Estimates for ideal, clean interfaces

formula	method	remark	work of separation W_sep [J m⁻²]
antiperovskite K3OI(100) deposited on tetragonal Sr2TiO4(001)	ML-r2SCAN+rVV10	-	1.03
delafossite PtCoO2(0001) deposited on hexagonal BeO(0001)A	ML-r2SCAN+rVV10	this method failed a lab check: work of separation	1.86